Every entry in this file is a machine-learned estimate of what the listed functional would return, not a calculated or measured result. Some random noise has been added.

ML-predicted HSE06 puts the defect-defect binding energy for the nearest-neighbour pair of Y substituting for Si and a single Au interstitial in SiC (P63mc) (remark: all defects neutral) at about 1.2 eV.
For reference, the ML-predicted r2SCAN bulk-to-interface segregation energy for one Be atom in place of a host Si atom at the interface of SiGe(110) with an overlayer of Sc (remark: an idealized interface) is -1.0 eV.
The ML-predicted r2SCAN value of the interfacial segregation energy for a substitutional Sb atom located at the Si(001)/HfMo2 boundary (remark: an idealized interface) is -1.2 eV.
What does ML-predicted r2SCAN+rVV10 give for the impurity-modified work of separation of Tl(0001) bonded to TaN-ended TaN(11-21) (ε-TaN structure) with S at 2.9 atoms per nm² in between (remark: this method has passed no lab check, and failed one on pairs that react)? 0.98 J/m2.
For a layer of Au(111) on a substrate of ZrO2(001) (baddeleyite structure) with S at a dose of 4.3e14 cm^-2 sandwiched between them (remark: not checked against measurements), the ML-predicted r2SCAN relaxed separation work (lower of the values for leaving the impurity on the film or on the substrate) is 0.09 J/m².
Based on ML-predicted r2SCAN+rVV10, the impurity-modified work of separation for a film of In(101) on aluminium diboride-type MgB2(10-11) with Cl impurities at 1.0e15 cm⁻² at the interface (remark: this method has passed no lab check, and failed one on pairs that react) is estimated at about 0.7 J/m2.
If you need the work of separation after relaxation for the interface between W(110) and rutile-type IrO2(100) containing a sheet density of 1.2e15 Al atoms per cm² (remark: not checked against measurements), ML-predicted r2SCAN gives 2.4 J/m2.
Modelling a single Li interstitial in the interfacial region of Ti3Sb/Si(001) (remark: an idealized interface) with ML-predicted r2SCAN, one finds that the interface segregation energy is -0.9 eV.
Method: ML-predicted HSE06; property: pair dissociation energy (energy needed to split the neutral pair into isolated neutral defects); structure: a defect pair in monoclinic ZrO2 with the Mn interstitial next to Mg on the Zr sublattice; value: 5.6 eV.
For the Ru(0001)/MgO(110) (rock salt structure) interface after the addition of 6.4 atoms/nm² of S (remark: this method failed a lab check: a work of adhesion's change between two substrates), the work of adhesion (energy per area to part the interface into relaxed surfaces, leaving the impurity where the energy is lower) expected from ML-predicted r2SCAN+rVV10 is 0.8 J/m².
The table lists the ML-predicted r2SCAN solute segregation energy (energy with the dopant at its preferred interface site less that with it in the semiconductor) for substitutional S at the SiGe(110) face beneath a layer of Mo3Si (remark: an idealized interface) as -2.3 eV.
In the case of Mn at an interstitial site paired with an empty P lattice site at nearest-neighbour distance in zinc-blende GaP, the defect-pair binding energy (all species neutral, positive for attraction) from ML-predicted HSE06 is 2.60 eV.
Estimated defect binding energy (pair and separate parts all uncharged, positive means bound) for a complex of a single Au atom replacing Ge and Au occupying one Si site at nearest-neighbour separation in SiGe (ML-predicted HSE06): 0.4 eV.
The ML-predicted r2SCAN bulk-to-interface segregation energy for the Cu_i defect in the interfacial region of BaGe/Si(001) (remark: an idealized interface) is -1.0 eV.
This section concerns interstitial Nb and W substituting for Ge side by side in SiGe (remark: all defects neutral), whose defect-defect binding energy in ML-predicted HSE06 is 1.8 eV.
